Surrogate-model predictions

Formula  Space group  Case  Theory  Remark  -1/-2 level relative to the VBM [eV]
alpha-quartz SiO2  P3221  first-neighbour pair formed by Nb occupying one Si site and Li on the Si sublattice  ML-HSE06  shallow levels aren't counted  3.52